Machine-learning estimates, not calculations

compound; functional; remark; work per unit area to separate the interface into two free surfaces [J/m²]
cubic AgCl(110) on a tetragonal SnO2(110) substrate; ML-estimated r²SCAN+rVV10; -; 0.97
tetragonal TiAl(110) on a cubic TiNiSn(110) substrate; ML-estimated r²SCAN+rVV10; this method failed a lab check: work of separation; 3.07